Predictions of a model fitted to DFT for possibly hypothetical materials (not simulated directly):

| compound | theory | remark | energy of formation (E$_{form}$) [eV atom⁻¹] |
|---|---|---|---|
| amorphous Mg$_{0.6}$Ta$_{0.15}$Si$_{0.13}$Al$_{0.12}$O$_x$ | ML-DFT-r2SCAN | a learned potential made the glass | -2.95 |
| amorphous Al$_{0.5}$Y$_{0.29}$Si$_{0.11}$Sc$_{0.1}$O$_x$ | ML-DFT-r2SCAN | a learned potential made the glass | -3.37 |
| amorphous As–Sb–Se (31 at.% As, 12 at.% Sb and 57 at.% Se) | ML-r2SCAN+D3 | a learned potential made the glass | -0.06 |
| amorphous Si-Al-La-O-N (cation ratio Si:Al:La = 75:18:7, N/(N+O) = 0.16) | ML-DFT-r2SCAN | a learned potential made the glass | -2.65 |
| amorphous Pt65Sc24Ti6Si5 oxide | ML-DFT-r2SCAN | a learned potential made the glass | -2.13 |
| amorphous Ga–Si (88 at.% Ga and 12 at.% Si) | ML-r2SCAN+D3 | a learned potential made the glass | -0.59 |
| amorphous Al-Ta-Sc-O-N (cation ratio Al:Ta:Sc = 93:5:2, N/(N+O) = 0.2) | ML-DFT-r2SCAN | a learned potential made the glass | -2.68 |
| amorphous Sr72S28 oxide | ML-DFT-r2SCAN | a learned potential made the glass | -2.86 |
| amorphous Ga8Te58Se34 | ML-r2SCAN+D3 | a learned potential made the glass | -0.03 |
| amorphous Si-Al-Ti-O-N (cation ratio Si:Al:Ti = 63:25:12, N/(N+O) = 0.33) | ML-DFT-r2SCAN | a learned potential made the glass | -2.29 |
| amorphous Ga–Ge–Se (10 at.% Ga, 31 at.% Ge and 59 at.% Se) | ML-r2SCAN+D3 | a learned potential made the glass | -0.28 |
| amorphous Al79La14Ta7 oxide | ML-DFT-r2SCAN | a learned potential made the glass | -3.22 |
| amorphous Si-Al-O-N (cation ratio Si:Al = 55:45, N/(N+O) = 0.22) | ML-DFT-r2SCAN | a learned potential made the glass | -2.52 |
| amorphous Ge–Se (14 at.% Ge and 86 at.% Se) | ML-r2SCAN+D3 | a learned potential made the glass | -0.03 |
| amorphous Ge–Sb–Te (26 at.% Ge, 12 at.% Sb and 62 at.% Te) | ML-r2SCAN+D3 | a learned potential made the glass | 0.04 |
| amorphous Si65Mg35 oxynitride with 38% N | ML-DFT-r2SCAN | a learned potential made the glass | -2.16 |
| amorphous Ge44Si12Te26Se18 | ML-r2SCAN+D3 | a learned potential made the glass | 0.01 |
| amorphous Si55Al26Mo19 oxynitride with 12% N | ML-DFT-r2SCAN | a learned potential made the glass | -2.64 |
| amorphous Ge–Se (42 at.% Ge and 58 at.% Se) | ML-r2SCAN+D3 | a learned potential made the glass | -0.17 |
| amorphous Al-Si-Sr-O-N (cation ratio Al:Si:Sr = 73:22:5, N/(N+O) = 0.37) | ML-DFT-r2SCAN | a learned potential made the glass | -2.34 |
| amorphous Ga–Te–S (27 at.% Ga, 11 at.% Te and 62 at.% S) | ML-r2SCAN+D3 | a learned potential made the glass | -0.38 |
| amorphous Y48Si39Ta13 oxynitride with 30% N | ML-DFT-r2SCAN | a learned potential made the glass | -2.75 |
| amorphous silicon titanium oxide (Ti/(Si+Ti) = 0.13) | ML-DFT-r2SCAN | a learned potential made the glass | -2.94 |
| amorphous Al61As27Mg12 oxynitride with 24% N | ML-DFT-r2SCAN | a learned potential made the glass | -2.35 |
| amorphous SiTiTaO$_x$ (Si:Ti:Ta = 91:5:4) | ML-DFT-r2SCAN | a learned potential made the glass | -2.93 |
| amorphous As–Se (85 at.% As and 15 at.% Se) | ML-r2SCAN+D3 | a learned potential made the glass | 0.07 |
| amorphous Al$_{0.56}$Si$_{0.4}$Ti$_{0.04}$O$_x$ | ML-DFT-r2SCAN | a learned potential made the glass | -3.03 |
| amorphous Si$_{0.43}$Sc$_{0.28}$Ta$_{0.16}$Al$_{0.13}$O$_x$ | ML-DFT-r2SCAN | a learned potential made the glass | -3.14 |
| amorphous Ge–Sb–Te (16 at.% Ge, 27 at.% Sb and 57 at.% Te) | ML-r2SCAN+D3 | a learned potential made the glass | 0.02 |
| amorphous Si-La-Sc-O-N (cation ratio Si:La:Sc = 43:32:25, N/(N+O) = 0.3) | ML-DFT-r2SCAN | a learned potential made the glass | -2.78 |
| amorphous Si35Sb9Se32Te24 | ML-r2SCAN+D3 | a learned potential made the glass | -0.15 |
| amorphous Ga–Ge–Sb–Se (8 at.% Ga, 2 at.% Ge, 6 at.% Sb and 84 at.% Se) | ML-r2SCAN+D3 | a learned potential made the glass | -0.08 |